# A fitted model's guesses (not simulated directly)

| Compound | Space group | Theory | Remark | Result |
|---|---|---|---|---|
| amorphous SiO2–HfO2 dielectric stack incorporating a layer of Sc–Sn–O with cation fractions of 75% Sc and 25% Sn | - | ML-DFT (r2SCAN) | a learned potential made the glass; this method failed a lab check; the HfO2 is largely crystalline | ΔVth -0.15 V |
| TaTe2 bilayer | - | ML-r2SCAN+rVV10 | this method failed a lab check | work of separation W_sep 0.41 J/m2 |
| Co70Zr30 glass | - | ML-DFT (r2SCAN) | a learned potential made the glass; the modulus is about 15% above a fully relaxed glass's | tensile modulus 122 GPa |
| Pu2Mg3Al9Pt13 | P2_1/m | ML-DFT (PBEsol) | - | room-temperature resistivity 46 uOhm cm |